Machine-learning estimates, not calculations

{"compound": "AlAs", "space_group": "F-43m", "system": "Ge interstitial in charge state +4, zinc-blende", "method": "ML-estimated r2SCAN", "migration barrier [eV]": 1.98}
{"compound": "zinc-blende ZnSe", "system": "0 state of vacancy-mediated Hf_Zn (V_Zn partner)", "method": "ML-predicted r2SCAN", "migration barrier [eV]": 1.58}